Task: estimate the ML-DFT-HSE06 result for SrMgSi2P4 (I-4m2).
Answer: predicted energy gap 0.9 eV

Task: estimate the ML-r²SCAN+rVV10 with HSE06 band edges result for monolayer BiOI on CoSi2(110) (remark: this method failed a lab check).
Answer: Schottky barrier height for electrons -0.3 eV

Task: estimate the ML-r²SCAN+rVV10 with HSE06 band edges result for the cubic CuI(110)/CaGa4O7(110) interface.
Answer: valence band lineup (CuI measured from CaGa4O7) 2.7 eV

Task: estimate the ML-DFT-r2SCAN result for LiSmO2 (I41/amd) (remark: 4f levels left out).
Answer: predicted energy gap 4.4 eV

Task: estimate the ML-DFT-r2SCAN result for Y5Pd (C2/m).
Answer: ΔHf -0.3 eV atom⁻¹

Q: What does ML-DFT-r2SCAN give for Na6TbMg9H27 (C2/m)?
A: The conduction-band effective mass is 0.7 mₑ.

Task: estimate the ML-r²SCAN+rVV10 result for Cu2ZnGeSe4(001) covered by YB12(100) (remark: this method failed a lab check).
Answer: work per unit area to separate the interface into two free surfaces 1.3 J m-2

Q: What does ML-DFT-r2SCAN give for Mn4W2AsP (P-6m2)?
A: The compression modulus is 159 GPa.

Task: estimate the ML-DFT-r2SCAN result for Ni77Ti15B8 glass (at.%) (remark: a learned potential made the glass).
Answer: dens. 8.1 g/cc

Q: What does an ML model of the study of a defect (r²SCAN, against HSE06's band edges, with one trapped carrier's self-interaction removed) give for a Si interstitial defect in Cs2U3CuB8O22 (Pmn21) (remark: further charges may be stable)?
A: The defect formation energy at mid-gap under the most favorable growth conditions is 4.9 eV.

Task: estimate the ML-DFT-r2SCAN result for SrCaB2O5 (Pna21).
Answer: ΔHf -3.1 eV atom⁻¹

Task: estimate the ML-r²SCAN+rVV10 result for C16H14Ag2GeBi6 (C2/c).
Answer: mh 0.8 mₑ

Q: What does ML-r²SCAN+rVV10 give for Cs2CrBi3Au4 (P1)?
A: The rigidity modulus is 10 GPa.

Q: What does ML-r²SCAN with hybrid band edges give for GaN with a Si0.5Ta0.5O1.93Ho0.21 overlayer (remark: a learned potential made the glass; this method failed a lab check; 4f levels left out)?
A: The ΔEc (barrier for electrons) is 2.0 eV.

Task: estimate the ML-DFT-r2SCAN result for ZnCr2Ni2Pt32Rh5 (P1).
Answer: predicted energy gap 0.0 eV

Q: What does ML-DFT-r2SCAN give for Sc2CoNiGa (Imm2)?
A: The ωp is 3.6 eV.

Task: estimate the ML-r²SCAN+rVV10 result for Ge9Te50Se41 glass (at.%) (remark: a learned potential made the glass).
Answer: ΔE_form 0.0 eV atom⁻¹

Q: What does ML-r²SCAN+rVV10 give for MgSi2Ag4HgO8 (Fmm2) (remark: without LO-TO splitting)?
A: The ω_max(Γ) is 935 cm⁻¹.

Q: What does ML-r²SCAN+rVV10 give for a (001) slab of AgMg2InTe4 (I-42m)?
A: The specific surface energy is 0.6 J m-2.

Q: What does ML-DFT-r2SCAN give for Hf2Rh3In2 (R3m)?
A: The ωp is 2.7 eV.

Task: estimate the ML-r²SCAN+rVV10 result for As6Sb54Se40 glass (at.%) (remark: a learned potential made the glass).
Answer: ΔE_form -0.1 eV atom⁻¹

Task: estimate the ML-DFT-r2SCAN result for Si0.58La0.3Ta0.12O1.59N0.22 glass (remark: a learned potential made the glass).
Answer: energy of formation per atom -2.9 eV atom⁻¹

Task: estimate the ML-DFT-r2SCAN result for CaRhCuGaSn (P4/nmm).
Answer: ωp 4.9 eV

Q: What does ML-HSE06 + SOC give for CdS0.9375Se0.0625/In0.375Ga0.625As0.375P0.625 on Hg0.25Cd0.75S0.4375Se0.5625(110) (remark: this method failed a lab check)?
A: The valence band lineup (CdS0.9375Se0.0625 measured from In0.375Ga0.625As0.375P0.625) is -1.2 eV.